Properties predicted by machine learning for possibly hypothetical materials

Compound	Space group	Case	Functional	Result
cubic BaSr₂F	Fd3̄m	-	ML-r2SCAN+rVV10	longitudinal sound velocity vL 3.20 km/s
HgCdAt4	P-4m2	at 300 K	ML-r2SCAN+rVV10	lattice thermal diffusivity αL 0.362 mm²/s
orthorhombic Ca₂RhH₅	Pbam	at T = 300 K	ML-r²SCAN	lattice thermal diffusivity αL 2.46 mm²/s
monoclinic Rh₆Sn₅	C2/c	-	ML-r²SCAN	total DOS at the Fermi energy 0.422 per eV per atom
orthorhombic Sc₃GaTe₆	Cmc2₁	-	ML-r2SCAN with spin–orbit coupling	VB spin-splitting coefficient α 0.1315 eV Å
MnCrO4	I41md	at 300 K	ML-r2SCAN+U	lattice thermal conductivity at a crystallite size of 100 nm 14.6 W/mK
monoclinic CdGe₃Ir₂Br₁₄	C2	-	ML-r2SCAN+rVV10 shifted to the HSE06 gap	estimated offset of the absorption onset above the band gap 0.161 eV
cubic ZrMnRu₂	Fm3̄m	-	ML-r²SCAN	volume-specific absorption cross-section σ_abs/V of a small sphere in H₂O (700–1350 nm) 4.75 μm²/μm³
MgBeSn3Se5	I4/mmm	-	ML-r2SCAN+rVV10	formation enthalpy with spin-orbit coupling -0.61 eV/atom
cubic ZrTiV₆InGa	Pm3̄	-	ML-r²SCAN	longitudinal sound velocity vL 5.36 km/s
rhombohedral Sc₃GeBiO₈	R3c	-	ML-r2SCAN+U	effective mass of holes in the a–b plane 4.0 m_0
triclinic Li₁₀Sc₃Cr₃Ga₂O₁₇	P1̄	-	ML-r²SCAN	mean polar LO phonon energy 76.7 meV
trigonal ZrBeTeO₁₀	P3̄	-	ML-r²SCAN	estimated band gap in the presence of spin-orbit coupling 2.82 eV
Sr2ZnAl2	C2/m	-	ML-r²SCAN	ρλ along the worst axis 38.4 ×10⁻¹⁶ Ω m²
hexagonal Sr₂Ni₇	P6₃/mmc	-	ML-r²SCAN	elastic modulus c11 168 GPa
cubic CoSi₃	Im3̄	-	ML-r²SCAN	phonon band centre 295 cm⁻¹
tetragonal Sr₂Ni₄InSb₃	P4̄m2	-	ML-r²SCAN	ρλ along the worst axis 21.3 ×10⁻¹⁶ Ω m²
Ge/ZnS0.375Se0.625 on GaAs(001)	-	-	ML-HSE06 with spin–orbit coupling	estimated Eg(ZnS₀.₃₇₅Se₀.₆₂₅) 2.46 eV
BaSrCaMgF8	I4/mmm	-	ML-r²SCAN	ratio of bulk to shear moduli (K/G) 2.30
Mn5P3N	P63/mcm	-	ML-r²SCAN	elastic modulus c11 239 GPa
trigonal Sc₄MgB₄ON₂	P3m1	-	ML-r²SCAN	Young modulus 355 GPa
ScPdCu2	Cmcm	-	ML-r²SCAN	reflectivity at the dip wavelength 45.8 %
tetragonal Sr₃MgNi₃Rh₄	I4/mmm	-	ML-r²SCAN	total solar absorptance of an opaque surface 41.6 %
orthorhombic Al₆Cu₉Ir₃Pt₂	Pmc2₁	-	ML-r²SCAN	square root of the mean-square Fermi velocity 5.27 ×10⁵ m/s